At the ML-r²SCAN with HSE06 band edges level, the V(Na) defect in Na8SnP4 in Fd-3m (remark: further charges may be stable) shows a transition level above valence band (0/-1) of 0.53 eV. According to ML-r²SCAN, K3DyP2O8 in P-3m1 has an electronic permittivity of 2.65. According to ML-r²SCAN+rVV10 with HSE06 band edges, a KLaO2(10-14)/BaO2(001) stack has a valence offset (film less substrate) of 0.16 eV. According to ML-r²SCAN, FeRh2Al3 in P4/mmm has a bulk modulus of 182 GPa. According to ML-r²SCAN+rVV10, the NbN(110)–RuAl(110) interface (remark: this method failed a lab check) has a work of separation of 3.72 J/m². According to ML-r²SCAN with HSE06 band edges, the Mg(S) defect in MgBe3S4 in R3m (remark: further charges may be stable) has a transition level above valence band (0/-1) of 3.38 eV. According to ML-r²SCAN, YSc2InN4 in R-3 has an electronic permittivity of 8.1. At the ML-r²SCAN+rVV10 with HSE06 band edges level, the La-terminated La2SiO5(010)–Cd(0001) interface shows an electron barrier of 2.31 eV. According to ML-r²SCAN+rVV10 with HSE06 band edges, Ti(11-20)/1L ZrSe2 (remark: this method failed a lab check) has an electron barrier of 0.53 eV. According to ML-r²SCAN, Ba5Si8O21 in Cc (remark: without LO-TO splitting) has a highest zone-center phonon frequency of 1140 cm-1. According to ML-r²SCAN+rVV10, amorphous Si36Al36Cr28 oxide (remark: a learned potential made the glass) has a formation energy of -2.80 eV/atom. At the ML-r²SCAN+rVV10 level, amorphous In97Mg3 oxide (remark: a learned potential made the glass) shows a density of 6.83 g/cm³. According to ML-r²SCAN, SnGeSi2 in I-42d (temperature: 300) has a mean lattice thermal conductivity with one isotope of each element at 300 K by the Boltzmann equation in r2SCAN of 72 W/(m K). At the ML-r²SCAN level, Co3AuGa2 in P4/mmm shows a plasma frequency of 4.03 eV. According to ML-r²SCAN+rVV10, BeGe2P2 in I41/amd has an estimated band gap of 0.23 eV. According to ML-HSE06, the (010) face of FrBaVO4 in Pnma (from the bulk band edges) has an ionization energy of 6.39 eV. At the ML-r²SCAN+rVV10 level, the (310) surface of Rb3BAs2 in C2/c (from the bulk band edges) shows an ionization energy of 2.97 eV. According to ML-r²SCAN, the (211) face of IrGa2 in Fm-3m has a work function of 4.51 eV. According to ML-r²SCAN, SrSeO4 in P6422 (remark: without LO-TO splitting) has a highest zone-center phonon frequency of 921 cm-1. At the ML-HSE06+SOC level, a Ga0.375In0.625As/In0.1875Al0.8125As0.5Sb0.5 heterostructure, (001) orientation, at the in-plane lattice constant of In0.625Ga0.375As (remark: this method failed a lab check) shows a hole barrier from the first layer into the second of -0.06 eV. At the ML-r²SCAN level, NaYb2F7 in Cmm2 shows a formation energy of -3.82 eV/atom. At the ML-r²SCAN+rVV10 level, SnGe7Se8 in R3m (remark: without LO-TO splitting) shows a highest zone-center phonon frequency of 217 cm-1. At the ML-r²SCAN level, a Co3Si/amorphous SiO2 gate stack (remark: a learned potential made the glass) shows a unrelaxed work of separation of 0.65 J/m². At the ML-r²SCAN level, BeRhF6 in R-3 shows a bulk modulus of 29.2 GPa.